{"compound": "t-ZrO2(101)/tetragonal LuPO4(110) junction, fit 2", "method": "ML-r2SCAN+rVV10", "remark": "this method failed a lab check", "work of separation [J/m²]": 1.60}
{"compound": "tetragonal MgBeSe2", "space_group": "I-42d, no. 122", "method": "ML-r2SCAN+rVV10, without spin-orbit coupling, averaged at 300 K, over all directions", "mean hole effective mass m_h* [m0]": 0.84}